Neural-network predictions for known or invented materials:

We ran ML-r²SCAN on the (011) surface plane of NdScSe₃ (P222, #16) (remark: 4f levels left out) and found that its ionization potential is 5.67 eV.